Surrogate-model predictions

ML-HSE06 predicts that W on Ga's site next to a vacancy of Ga in wurtzite GaN (space group P63mc) has a binding energy (positive if they attract) (Fermi level at the valence band's top) of 0.07 eV.